At the ML-DFT (r2SCAN) level, the tetragonal Ru2CrAl (110) surface in No. 123 shows a surface formation energy of 2.56 J m-2.

According to ML-DFT (r2SCAN), the tetragonal ordered CuTe0.5S0.5 (001) surface in No. 122 has a surface formation energy of 0.44 J m-2.

According to ML-DFT (r2SCAN), the trigonal Pt3Si2 (11-20) surface in No. 164 has a surface formation energy of 1.31 J m-2.

According to ML-DFT (r2SCAN), the (111) surface of Hf3Fe2Co5SiC in Pmm2 has a surface formation energy of 2.46 J m-2.

According to ML-DFT-PBEsol, the monoclinic Sc8Cr4S3 (010) surface in No. 12 has a surface formation energy of 1.23 J m-2.

According to ML-DFT (r2SCAN), the tetragonal Zr2Ga2Sn2O9 (001) surface in No. 111 has a surface formation energy of 0.50 J m-2.

At the ML-r²SCAN+rVV10 level, the (001) surface of Ba2La2Se5 in Cmce shows a surface formation energy of 0.71 J m-2.

At the ML-r²SCAN+rVV10 level, the monoclinic Y6BiAs3P2 (111) surface in No. 12 shows a surface formation energy of 1.14 J m-2.

At the ML-r²SCAN+rVV10 level, the orthorhombic YAsSe (111) surface in No. 62 shows a surface formation energy of 0.93 J m-2.

At the ML-DFT (r2SCAN) level, the orthorhombic Rb2Zn3S4 (010) surface in No. 72 shows a surface formation energy of 0.36 J m-2.

According to ML-DFT (r2SCAN), the (131) surface of SeSn3 in Cmcm has a surface formation energy of 0.32 J m-2.

According to ML-DFT (r2SCAN), the tetragonal ordered Cs0.5K0.5Po2 (201) surface in No. 123 has a surface formation energy of 0.17 J m-2.

According to ML-r²SCAN+U, the (001) surface of VB2O4 in C2/c has a surface formation energy of 0.95 J m-2.

At the ML-DFT (r2SCAN) level, the triclinic Mg2Sn3Sb2O13 (103) surface in No. 2 shows a surface formation energy of 1.36 J m-2.

According to ML-DFT-PBEsol, the tetragonal Ca5SSi2 (101) surface in No. 140 has a surface formation energy of 0.77 J m-2.

At the ML-DFT (r2SCAN) level, the orthorhombic Co2CuGe2 (001) surface in No. 51 shows a surface formation energy of 1.59 J m-2.